Machine-learning estimates, not calculations

Formula	Method	Remark	W_sep [J m⁻²]
tetragonal CoSn2(110)/trigonal Cs2PtC2(10-10) interface	ML-predicted r²SCAN+rVV10	this method failed a lab check: work of separation	0.5
orthorhombic Sb2Se3(101)/cubic MgO(100) interface	ML-predicted r²SCAN+rVV10	-	0.3
monoclinic MoO2(100)/tetragonal Pd4S(110) interface	ML-predicted r²SCAN+rVV10	-	1.7
cubic Rh(100)/cubic Pt(100) interface	ML-predicted r²SCAN+rVV10	-	5.6
hexagonal CuS(0001)/tetragonal NbP(101) interface	ML-predicted r²SCAN+rVV10	-	2.4
rhombohedral Bi4Se3(0001)/tetragonal CuAl2(101) interface	ML-predicted r²SCAN+rVV10	-	0.7
hexagonal Hf(10-11)/rhombohedral As(0001) interface	ML-predicted r²SCAN+rVV10	-	2.4
orthorhombic PdSi(011)/hexagonal Ru(10-10) interface	ML-predicted r²SCAN+rVV10	-	3.9
cubic PrHg(110)/tetragonal Pd4Se(001) interface	ML-predicted r²SCAN+rVV10	-	3.4
orthorhombic Ru5Si3(010)/cubic Ge(100) interface	ML-predicted r²SCAN+rVV10	this method failed a lab check: work of separation	3.4
cubic HfMo2(100)/tetragonal TiAl(001) interface	ML-predicted r²SCAN+rVV10	-	4.7
orthorhombic Pt2Ge3(001)/tetragonal Sr4As2O(001) interface	ML-predicted r²SCAN+rVV10	this method failed a lab check: work of separation	1.3